ML estimates for real and hypothetical materials

Formula & Functional & Remark & Mass density (ρ) [g/cm³] \\
\hline
amorphous Ti72N16B12 & ML-r2SCAN & a learned potential made the glass & 4.63 \\